Output of a DFT surrogate for possibly hypothetical materials (not calculations):

crystal, theory, remark, result
SrZrO3/PbZr0.75Ti0.25O3 heterojunction (substrate: LaIn0.25Y0.75O3(001)), an ML model of a dielectric-dependent hybrid + spin-orbit coupling, this method failed a lab check, valence-band edge of SrZrO3 above that of PbZr0.75Ti0.25O3 -1.21 eV
K0.5Na0.5Ta0.5Nb0.5O3/PbHf0.75Ti0.25O3 on PbHf0.75Sn0.25O3(001), an ML model of a dielectric-dependent hybrid + spin-orbit coupling, this method failed a lab check, valence-band edge of K0.5Na0.5Ta0.5Nb0.5O3 above that of PbHf0.75Ti0.25O3 -0.61 eV
LaSc0.25In0.75O3/BiScO3 heterojunction (substrate: SrHf0.5Ti0.5O3(001)), an ML model of a dielectric-dependent hybrid + spin-orbit coupling, this method failed a lab check, valence-band edge of LaSc0.25In0.75O3 above that of BiScO3 -0.71 eV
La0.5Bi0.5ScO3/BiLuO3 heterojunction (substrate: KTa0.25Nb0.75O3(001)), an ML model of a dielectric-dependent hybrid + spin-orbit coupling, this method failed a lab check, valence-band edge of La0.5Bi0.5ScO3 above that of BiLuO3 -0.28 eV
β-Ga2O3/β-(Al0.75Ga0.25)2O3 heterojunction (substrate: β-Ga2O3(−201)), an ML model of a dielectric-dependent hybrid + spin-orbit coupling, this method failed a lab check, valence-band edge of β-Ga2O3 above that of β-Al1.5Ga0.5O3 0.36 eV
PbSnO3/SrZrO3 heterojunction (substrate: Ba0.5Sr0.5HfO3(001)), an ML model of a dielectric-dependent hybrid + spin-orbit coupling, this method failed a lab check, valence-band edge of PbSnO3 above that of SrZrO3 0.93 eV
SrZr0.75Ti0.25O3/Ba0.5Pb0.5HfO3 heterojunction (substrate: PbHfO3(001)), an ML model of a dielectric-dependent hybrid + spin-orbit coupling, this method failed a lab check, valence-band edge of SrZr0.75Ti0.25O3 above that of Ba0.5Pb0.5HfO3 -0.68 eV
β-Al0.25In0.5Ga1.25O3/β-In0.25Ga1.75O3 on β-Ga2O3(001), an ML model of a dielectric-dependent hybrid + spin-orbit coupling, this method failed a lab check, valence-band edge of β-Al0.25In0.5Ga1.25O3 above that of β-In0.25Ga1.75O3 0.17 eV
β-(Al0.375Ga0.625)2O3/β-Al0.75In0.25GaO3 heterojunction (substrate: β-Al1.25In0.5Ga0.25O3(010)), an ML model of a dielectric-dependent hybrid + spin-orbit coupling, this method failed a lab check, valence-band edge of β-Al0.75Ga1.25O3 above that of β-Al0.75In0.25GaO3 0.02 eV
β-AlGaO3/β-Ga2O3 heterojunction (substrate: β-Al1.25Ga0.75O3(010)), an ML model of a dielectric-dependent hybrid + spin-orbit coupling, this method failed a lab check, valence-band edge of β-AlGaO3 above that of β-Ga2O3 -0.01 eV
β-Al0.25In0.25Ga1.5O3/β-AlLuO3 heterojunction (substrate: β-Al1.25Ga0.75O3(−201)), an ML model of a dielectric-dependent hybrid + spin-orbit coupling, this method failed a lab check, valence-band edge of β-Al0.25In0.25Ga1.5O3 above that of β-AlLuO3 -0.07 eV
β-(Al0.125Ga0.875)2O3/β-Al0.75In0.5Ga0.75O3 heterojunction (substrate: β-Al1.25In0.25Ga0.5O3(−201)), an ML model of a dielectric-dependent hybrid + spin-orbit coupling, this method failed a lab check, valence-band edge of β-Al0.25Ga1.75O3 above that of β-Al0.75In0.5Ga0.75O3 -0.37 eV
LaAlO3/SrHfO3 heterojunction (substrate: Ba0.5Sr0.5TiO3(001)), an ML model of a dielectric-dependent hybrid + spin-orbit coupling, this method failed a lab check, valence-band edge of LaAlO3 above that of SrHfO3 0.55 eV
β-Al0.5In0.25Ga1.25O3/β-Al0.75Ga1.25O3 on β-Al1.5Ga0.5O3(001), an ML model of a dielectric-dependent hybrid + spin-orbit coupling, this method failed a lab check, valence-band edge of β-Al0.5In0.25Ga1.25O3 above that of β-Al0.75Ga1.25O3 0.20 eV
NaTaO3/KNbO3 heterojunction (substrate: BaZr0.5Sn0.5O3(001)), an ML model of a dielectric-dependent hybrid + spin-orbit coupling, this method failed a lab check, valence-band edge of NaTaO3 above that of KNbO3 -0.17 eV
β-Al1.25In0.5Ga0.25O3/β-Ga2O3 heterojunction (substrate: β-In0.25Ga1.75O3(−201)), an ML model of a dielectric-dependent hybrid + spin-orbit coupling, this method failed a lab check, valence-band edge of β-Al1.25In0.5Ga0.25O3 above that of β-Ga2O3 -0.01 eV
β-AlIn0.5Ga0.5O3/β-(Al0.375Ga0.625)2O3 heterojunction (substrate: β-Ga2O3(010)), an ML model of a dielectric-dependent hybrid + spin-orbit coupling, this method failed a lab check, valence-band edge of β-AlIn0.5Ga0.5O3 above that of β-Al0.75Ga1.25O3 -0.07 eV
KTaO3/SrZr0.75Ti0.25O3 heterojunction (substrate: LaYO3(001)), an ML model of a dielectric-dependent hybrid + spin-orbit coupling, this method failed a lab check, valence-band edge of KTaO3 above that of SrZr0.75Ti0.25O3 0.31 eV
β-Al0.75In0.25GaO3/β-(Al0.75In0.25)2O3 heterojunction (substrate: β-Al0.75Ga1.25O3(−201)), an ML model of a dielectric-dependent hybrid + spin-orbit coupling, this method failed a lab check, valence-band edge of β-Al0.75In0.25GaO3 above that of β-Al1.5In0.5O3 0.08 eV
SrHfO3/KNbO3 heterojunction (substrate: NdScO3(001)), an ML model of a dielectric-dependent hybrid + spin-orbit coupling, this method failed a lab check, valence-band edge of SrHfO3 above that of KNbO3 -0.51 eV
β-In0.25Ga1.75O3/β-Al1.5Ga0.5O3 on β-Al1.25Ga0.75O3(010), an ML model of a dielectric-dependent hybrid + spin-orbit coupling, this method failed a lab check, valence-band edge of β-In0.25Ga1.75O3 above that of β-Al1.5Ga0.5O3 0.17 eV
Sr0.5Ca0.5Hf0.25Sn0.75O3/SrZr0.75Hf0.25O3 on BaSnO3(001), an ML model of a dielectric-dependent hybrid + spin-orbit coupling, this method failed a lab check, valence-band edge of Sr0.5Ca0.5Hf0.25Sn0.75O3 above that of SrZr0.75Hf0.25O3 -0.09 eV
KTaO3/Sr0.5Pb0.5Zr0.25Hf0.75O3 heterojunction (substrate: LaAl0.5Y0.5O3(001)), an ML model of a dielectric-dependent hybrid + spin-orbit coupling, this method failed a lab check, valence-band edge of KTaO3 above that of Sr0.5Pb0.5Zr0.25Hf0.75O3 -0.98 eV
β-Al0.75In0.25GaO3/β-Al0.5In0.25Ga1.25O3 on β-Ga2O3(001), an ML model of a dielectric-dependent hybrid + spin-orbit coupling, this method failed a lab check, valence-band edge of β-Al0.75In0.25GaO3 above that of β-Al0.5In0.25Ga1.25O3 -0.09 eV